ML estimates

[ML-DFT-r2SCAN] tetragonal HgCdSnS4 [I-4]: static k value = 11
[ML-r2SCAN and r2SCAN+rVV10] monoclinic AgCd2GaS4 [Cm]: static k value = 10